Note: every value here is a machine-learned estimate of the named method's result; none was calculated or measured. Some random noise has been added.

Going by surrogate HSE06, the neutral complex binding energy for a single O vacancy paired with Fe substituting for Zr at nearest-neighbour distance in ZrO2 should be 4.3 eV.
Using surrogate r2SCAN+rVV10, we find that the interfacial work of separation for HfC(001) (rock salt structure) coated with Cd(0001), with Cl at a dose of 3.7e14 cm^-2 at the boundary (remark: this method has passed no lab check, and failed one on pairs that react) is 1.2 J/m2.
For the work of separation (relaxed, with the impurity staying on whichever surface gives the lower energy) for Ta-ended ε-TaN-type TaN(0001) covered first with Zr at 1/4 monolayer coverage and then with Ni(111) (remark: not checked against measurements), the surrogate r2SCAN value is 5.3 J/m².
For the dopant-decorated vacancy In3V in germanium after capturing an interstitial Pt atom, surrogate HSE06 gives the sequential binding energy (energy with which the preformed neutral cluster holds one further neutral interstitial) as 2.0 eV.
This section concerns zinc-blende ZnTe containing an extra C atom between lattice sites and Na at a site normally held by Zn as nearest neighbours, whose neutral-state binding energy in surrogate HSE06 is 1.65 eV.
With exchange and correlation described by surrogate HSE06, the pair binding energy (energy of the isolated neutral defects minus that of the neutral pair) for interstitial W and Au at an interstitial site in adjacent positions in the ZrO2 lattice is about 3.3 eV.
For the interfacial dopant segregation energy of Nb3Ge on Si(001) with the Ag_i defect at the interface (remark: an idealized interface), surrogate r2SCAN yields about -2.2 eV.
Property: pair stabilization energy (energy saved by combining two neutral defects into a neutral complex); system: H at a site normally held by Ge paired with the Ba-on-Si substitution at nearest-neighbour distance in SiGe, ordered as zinc blende (the real alloy is random); surrogate HSE06 value: about 3.0 eV.
The entry for Mg(0001) on LaB6(111) (calcium hexaboride structure) with 1.3e15 F atoms per square centimetre between them (remark: this method has passed no lab check, and failed one on pairs that react) records the surrogate r2SCAN+rVV10 relaxed separation work (lower of the values for leaving the impurity on the film or on the substrate) as 0.70 J/m2.
When a single Ru interstitial at the interface of Si(001) with an overlayer of amorphous Sc0.9Al0.1O1.5 (remark: an idealized interface; a learned potential made the glass) is treated with surrogate r2SCAN, the segregation energy (negative when the best interface site is more stable than a site inside the semiconductor) is -0.9 eV.
The interfacial work of separation obtained with surrogate r2SCAN+rVV10 for the Au(111)/rhombohedral oxyfluoride-type YOF(0001) interface after the addition of a sheet density of 6.0e14 Zr atoms per cm² (remark: this method failed a lab check: a work of adhesion's change between two substrates) is 0.8 J/m2.
This section concerns the Sc interstitial located at the Si(001)/Zr5Te4 boundary (remark: an idealized interface), whose segregation energy per atom (most stable interface position minus a position inside the semiconductor) in surrogate r2SCAN is -2.3 eV.
With surrogate r2SCAN, the segregation energy (dopant energy at the best interface site minus that inside the semiconductor) for W at an interstitial site at the boundary between Si(001) and a film of La (remark: an idealized interface) is -2.30 eV.
For the Nb_Ge substitutional defect immediately neighbouring the Cu-on-Ge substitution in SiGe, the pair dissociation energy (energy needed to split the neutral pair into isolated neutral defects) at the surrogate HSE06 level of theory is about 1.4 eV.
In surrogate HSE06, the neutral binding energy (referenced to the two isolated neutral defects, positive if pairing is favoured) associated with a defect pair in α-Al2O3 with the O vacancy next to the Nb_i defect is about 4.0 eV.
The short answer is that the surrogate HSE06 interstitial trapping energy (energy before capture minus energy after, neutral charge states throughout) for a single Zn interstitial attached to the In4V cluster in Si (Fd-3m) is 1.7 eV.
Estimated pair stabilization energy (energy saved by combining two neutral defects into a neutral complex) for the Nb_i defect immediately neighbouring vanadium on the Cd sublattice in zinc-blende CdTe (surrogate HSE06): 2.7 eV.
